{"formula": "amorphous 35.8Nb₂O₅-17.5Al₂O₃-33.3HfO₂-13.3In₂O₃ (mol%)", "xc": "ML-r²SCAN", "remark": "a learned potential made the glass", "static dielectric constant": 17.5}
{"formula": "Fr₉K₃H₈O₂", "sg": "R-3c", "case": "neutral oxygen-site vacancy, O-rich limit", "xc": "ML-r²SCAN", "energy of formation [eV]": 4.24}